Estimates from a network trained on simulations for known or invented materials (not simulated directly)

As3Ca5F(10-10) (P63/mcm, hexagonal), from the bulk band edges by ML-r2SCAN → ionization potential (IP) 3.87 eV
CaO4P2(11-20) (R-3, rhombohedral), from the bulk band edges by ML-HSE06 → ionization potential (IP) 6.68 eV
Mg2CdSnS4 (I-42m), (001) surface, from the bulk band edges by ML-HSE06 → ionization potential (IP) 5.55 eV
AlB2O6Y(1 1 -3) (C2/c, monoclinic), from the bulk band edges by ML-HSE06 → ionization potential (IP) 8.44 eV
LiGaO2 (Pna21), (100) surface, from the bulk band edges by ML-HSE06 → ionization potential (IP) 7.91 eV
AlH2KMg3O12Si3(1 1 1) (P1, triclinic), from the bulk band edges by ML-HSE06 → ionization potential (IP) 7.28 eV
COY(1 1 -1) (C2/m, monoclinic), from the bulk band edges by ML-HSE06 → ionization potential (IP) 6.71 eV
Y6UO12 (R-3), (0001) surface, from the bulk band edges by ML-r²SCAN+rVV10 → ionization potential (IP) 6.32 eV
actinium zinc vanadium nitride (AcZn2VN4) (I-42m, tetragonal), (1 0 1)-oriented surface, from the bulk band edges by ML-r2SCAN → ionization potential (IP) 2.96 eV
lithium lanthanum uranium sulfide (LiLa2US6) (P21/c, monoclinic), (1 3 1)-oriented surface, from the bulk band edges by ML-HSE06 → ionization potential (IP) 6.24 eV
YBO3 (Pnma), (101) surface, from the bulk band edges by ML-HSE06 → ionization potential (IP) 7.22 eV
C11H16N4O5(1 0 -1) (P21, monoclinic), from the bulk band edges by ML-HSE06 → ionization potential (IP) 6.29 eV
BiCoO3 (bismuth cobaltate) (Pnma, orthorhombic), (0 1 0)-oriented surface, from the bulk band edges by ML-r²SCAN+U → ionization potential (IP) 5.23 eV
gadolinium silver oxide (GdAgO2) (R-3m, rhombohedral), (01-12)-oriented surface, from the bulk band edges by ML-r2SCAN → ionization potential (IP) 5.27 eV
strontium gallium arsenide (Sr3Ga2As4) (C2/c, monoclinic), (1 0 1)-oriented surface, from the bulk band edges by ML-HSE06 → ionization potential (IP) 3.72 eV
Zn2GeO4 (zinc orthogermanate) (R-3, rhombohedral), (10-17)-oriented surface, from the bulk band edges by ML-r2SCAN → ionization potential (IP) 7.62 eV
magnesium manganese fluoride (MgMn2F6) (P42/mnm, tetragonal), (0 0 1)-oriented surface, from the bulk band edges by ML-HSE06 → ionization potential (IP) 6.54 eV
As2InO8Sc(1 0 0) (I-4m2, tetragonal), from the bulk band edges by ML-r2SCAN → ionization potential (IP) 8.42 eV
rubidium potassium selenide (RbKSe) (F-43m, cubic), (1 1 0)-oriented surface, from the bulk band edges by ML-HSE06 → ionization potential (IP) 4.24 eV
praseodymium copper oxide (PrCuO3) (R-3c, rhombohedral), (01-12)-oriented surface, from the bulk band edges by ML-r²SCAN+U (remark: 4f levels left out) → ionization potential (IP) 5.69 eV
ZnV2O6 (zinc metavanadate) (C2/m, monoclinic), (0 0 1)-oriented surface, from the bulk band edges by ML-HSE06 → ionization potential (IP) 7.84 eV
CeBi6O12 (P-1), (10-1) surface, from the bulk band edges by ML-HSE06 → ionization potential (IP) 5.34 eV
Gd2O3 (gadolinium(III) oxide) (P21/c, monoclinic), (0 1 0)-oriented surface, from the bulk band edges by ML-HSE06 → ionization potential (IP) 5.36 eV
bismuth tungsten oxide (Bi2W3O12) (Pbcn, orthorhombic), (1 0 0)-oriented surface, from the bulk band edges by ML-HSE06 → ionization potential (IP) 8.26 eV